Surrogate-model predictions for materials that may not exist (not calculations).

[ML-r2SCAN+rVV10] Zn2BiTe2 in P63/mmc: maximum Drude plasma frequency = 4.17 eV
[ML-r2SCAN] Fe4TaHf3 in P4/mmm: bandgap calculated with spin–orbit coupling (SOC) = 0.00 eV
[ML-r2SCAN+rVV10] SrCaCs2Cl6 in Fm-3m: energy difference between the first and second conduction bands = 0.21 eV
[ML-r2SCAN] Eu4Sr3BaF20 in C2/c: energy offset of the next same-spin conduction band = 0.00 eV